compound	symmetry	functional	vibrational free energy (50 K) [meV/atom]
Dy3MoO6(BO3)	P6_3, hexagonal	ML-r2SCAN meta-GGA	76.1
TeP2	Pa-3, cubic	ML-r2SCAN meta-GGA	37.6